Learned estimates of DFT results for materials that may not exist

With ML-r2SCAN+U and HSE06, we obtain for Mn3Ga(SiO4)4 (Pm) a static dielectric constant ε_0 of 8.1.
Calculations on rubidium hexafluorostannate(IV) (Rb2SnF6) (P-3m1) with ML-r2SCAN0 yield a static dielectric constant ε_0 of 6.08.
With ML-r2SCAN, with HSE06's ε∞, we obtain for B2SO6 (C2) a static dielectric constant ε_0 of 5.13.
With ML-r2SCAN meta-GGA, we obtain for Ti(AsO4)Br (C2/c) a static dielectric constant ε_0 of 20.4.
With ML-r2SCAN meta-GGA, we obtain for BaZnAl2S5 (P21) a static dielectric constant ε_0 of 10.1.
With ML-r2SCAN meta-GGA, we obtain for Ca3In(RhO3)3 (R-3) a static dielectric constant ε_0 of 12.4.
Calculations on TlFeO3 (Pnma) with ML-r2SCAN+U and HSE06 yield a static dielectric constant ε_0 of 32.8.
With ML-r2SCAN and PBEsol+U, we obtain for Ni3W2S9 (P-1) a static dielectric constant ε_0 of 11.6.
With ML-r2SCAN+U and HSE06, we obtain for Ca3Fe2(TeS3)6 (R-3c) a static dielectric constant ε_0 of 21.2.
Calculations on Sc9Ga2BiTe18 (P21) with ML-r2SCAN and r2SCAN+rVV10 yield a static dielectric constant ε_0 of 20.4.
Calculations on La2MnCeO6 (P21/c) with ML-r2SCAN+U and HSE06 yield a static dielectric constant ε_0 of 27.3.
Calculations on K2AgNbS4 (Fddd) with ML-r2SCAN and r2SCAN+rVV10 yield a static dielectric constant ε_0 of 7.6.